Properties predicted by machine learning for real and hypothetical materials (not simulated directly)

HfMo deposited on a-Al2O3, interfacial oxygen 4.5 nm⁻² by ML-r²SCAN (remark: a learned potential made the glass; this method failed a lab check) => eWF 3.85 eV